Estimates, from a fitted model

Parameter used for Ge0.9966Te0.95S0.05 — ML-estimated electron affinity χ: 4.2 electron-volts
Students should remember that K3LaI6 has an ML-estimated melting temperature of 856 K.